Surrogate-model predictions for real and hypothetical materials.

Formula, Symmetry, Functional, Result
trigonal Hf-Nb-Cr compound HfNb3Cr8, "P3m1, No. 156", ML-DFT-r2SCAN, plasma frequency ωp 2.79 eV
Ba4SrMg, P4/mmm, ML-DFT-r2SCAN, plasma frequency ωp 2.00 eV
ScGa2Al, Cmcm, ML-DFT-r2SCAN, plasma frequency ωp 4.76 eV
cubic Y-Mg-Sn-Pd compound Y4Mg8SnPd, "P-43m, No. 215", ML-DFT-r2SCAN, plasma frequency ωp 2.25 eV
hexagonal titanium niobium tin sulfide TiNb2Sn3S4, "P63/mmc, No. 194", ML-r2SCAN+rVV10, plasma frequency ωp 3.98 eV
ScZr3Ga2N2, P3m1, ML-DFT-r2SCAN, plasma frequency ωp 3.45 eV
orthorhombic Ca3YZr8Al6C6, "Pnma, No. 62", ML-DFT-r2SCAN, plasma frequency ωp 2.02 eV
hexagonal Y-Sn compound Y2Sn17, "P63/mmc, No. 194", ML-DFT-r2SCAN, plasma frequency ωp 3.85 eV
SrLa5In6, Immm, ML-DFT-r2SCAN, plasma frequency ωp 2.82 eV
LaYSn6, P4/mmm, ML-DFT-r2SCAN, plasma frequency ωp 6.52 eV
orthorhombic Ag3TeCo4, "Pmn21, No. 31", ML-r2SCAN+rVV10, plasma frequency ωp 3.11 eV
rhombohedral Mn-Al-In-Co compound Mn5Al18In12Co25, "R3m, No. 160", ML-DFT-r2SCAN, plasma frequency ωp 2.36 eV
cubic Ti-Mn-Co-Sn compound TiMnCoSn, "F-43m, No. 216", "ML-r2SCAN, from the Fermi surface", average Drude plasma frequency 3.03 eV
MgCu5Al2, P4/mmm, ML-DFT-r2SCAN, plasma frequency ωp 8.04 eV
trigonal Hf3C2As2, "P-3m1, No. 164", ML-DFT-r2SCAN, plasma frequency ωp 3.70 eV
GaTi36O18, P3m1, ML-DFT-r2SCAN, plasma frequency ωp 1.94 eV
orthorhombic Sc-Ti-Al-Cu compound Sc2TiAl3Cu6, "Pbam, No. 55", ML-DFT-r2SCAN, plasma frequency ωp 3.36 eV
trigonal La7B8Ru2Rh8Au2, "P3m1, No. 156", ML-DFT-r2SCAN, plasma frequency ωp 2.46 eV
tetragonal Ca-Al-In-Rh compound CaAlInRh, "P4mm, No. 99", ML-DFT-r2SCAN, plasma frequency ωp 4.98 eV
La8Au5As, I-4, ML-r2SCAN+rVV10, plasma frequency ωp 1.63 eV
monoclinic scandium vanadium nickel nitride Sc12V2Ni3N10, "Cm, No. 8", ML-DFT-r2SCAN, plasma frequency ωp 2.13 eV
Ca6MnVCu22Ru2, P1, ML-DFT-r2SCAN, plasma frequency ωp 2.56 eV
monoclinic V-Ru-Rh compound V2RuRh3, "P2/m, No. 10", ML-DFT-r2SCAN, plasma frequency ωp 4.40 eV
orthorhombic Ba-Mg-Au compound Ba3Mg4Au4, "Amm2, No. 38", ML-DFT-r2SCAN, plasma frequency ωp 3.15 eV